Estimates, from a fitted model

Columns: ML-estimated characteristic Debye temperature [kelvin]; ML-estimated Young's modulus [GPa]
Nb2As0.64S0.36C: 480 288
MgSnP2: 350 74
Na(AlIr)2: 310 159
Co1.92Al1.08O4: 620 229
LuSnF7: 300 73
Cr1.7In0.3Te3: 190 57
Gd2Nb: 190 66
Ca2ZnBi2: 200 53
NaRu2As2: 270 95
La3Pd20Si6: 270 139
Pr2SiGeN2: 360 145
Al0.47Re3Si6.53: 570 349
Rb2NdTa2S7: 220 54
ZrLu2 (space group Pnma): 200 76
Nb19.38P1.02Pd5.7Si3.9: 360 258
Cs2Cd4FeAs4: 170 44.0
Si9Ag2: 410 108
SiMoPd: 410 253
Mo6Rh6C: 440 340
ZrSb: 300 140
Pr2Pt7: 240 175
Fe7Ta3: 400 277
Ni0.4Co0.6: 460 214
MnRhP3: 500 222
Be4Sb3: 350 98
Zr3AlCN: 540 272
AuSe0.96Te0.04: 130 33.2
ScPt4Cu: 280 217
SnAlBiO4: 360 123
LiSb0.3Al0.7S2: 320 46.4
Pr2Cr2Si3: 330 135
HoSb2Pt2Se3: 210 74